These calculated values have been blurred a little, so none is exact.

The table lists the approximate r²SCAN work of separation with slabs frozen at the interface geometry for the Ag₃Hf–a-HfSiO₄ interface (remark: a learned potential made the glass) as 0.36 J/m^2.
The approximate r²SCAN prediction for the E_seg (relative to bulk GaSb) of the InAs/GaSb(001) heterostructure with an interfacial Ga atom replaced by Mn (1.33×10¹⁴ per cm²) is -0.06 eV.
For Se in place of As at the interface of Al0.25Ga0.75As on GaAs(001) (0.78×10¹⁴ per cm²), we find the approximate r²SCAN E_seg (relative to bulk Al₀.₂₅Ga₀.₇₅As) to be -0.02 eV.
The short answer is that the approximate HSE06 2D migration barrier in the (0 0 1) plane for interstitial Be (Beᵢ) diffusion in rhombohedral lithium tantalate (q=+2) is about 0.89 eV.
The value we adopt for the approximate HSE06 energy of the highest saddle point for an impurity jump of vacancy-mediated B diffusion on the Si sublattice in 3C-silicon carbide (q=0, unpaired electrons: 1) is about 6.5 eV.
The approximate r²SCAN functional places the migration barrier in all three dimensions for vacancy-mediated Zn diffusion on the Ga sublattice in GaAs (gallium arsenide) (q=-4) (remark: The guest and the vacancy have formal charges of one sign, so they may repel, and be kept together only by the definition) at 2.3 eV.
Evaluating the E_seg (relative to bulk In₀.₅Al₀.₅As) for interstitial Cu at the In₀.₅Al₀.₅As/In₀.₅Ga₀.₅As(001) interface (1.44×10¹⁴ per cm²) with approximate r²SCAN gives -0.06 eV.
System: an oxygen divacancy (V(O)–V(O)) in ZnO (zinc oxide); functional: approximate HSE06; binding energy Eb (positive if bound) for neutral defects: 0.31 eV.
